Surrogate-model predictions

At the ML-hybrid DFT (HSE06) level, Mn on In's site next to Ta on In's site in bixbyite In2O3 [Ia-3] shows an association energy (positive means attraction) for Fermi level at the host's own trapped hole's level of -0.88 eV.
According to ML-hybrid DFT (HSE06), a complex of P incorporated on the Hf sublattice and a vanadium interstitial in monoclinic hafnium oxide [P21/c] has an association energy (positive means attraction) for (P_Hf–vanadium_i)³⁺ formed from P_Hf⁺ + vanadium_i²⁺ of 0.54 eV.
At the surrogate hybrid DFT (HSE06) level, B on Zr's site next to Si on O's site in monoclinic ZrO2 [P21/c] shows an association energy (positive means attraction) for neutral pair from neutral constituents of 4.84 eV.
At the ML-predicted hybrid DFT (HSE06) level, a complex of W incorporated on the La sublattice and a Na interstitial in hexagonal lanthanum oxide shows an association energy (positive means attraction) for (W_La–Na_i)⁴⁺ formed from W_La³⁺ + Na_i⁺ of 0.08 eV.